Within ML-r2SCAN+rVV10, Te24O49 (space group P1) is found to have a D$_{calc}$ of 5.85 g/cm3.

Within ML-r2SCAN+rVV10, monoclinic RbLaTiS$_4$ (space group P2$_1$/m, no. 11) is found to have a D$_{calc}$ of 3.45 g/cm3.

Nb3P5Cl7 (space group P1) was studied in ML-r2SCAN+rVV10, where its D$_{calc}$ equals 3.28 g/cm3.

Within ML-r2SCAN+U, Na5Bi3(HSbO4)(SbO4)3 (space group P1) is found to have a D$_{calc}$ of 6.26 g/cm3.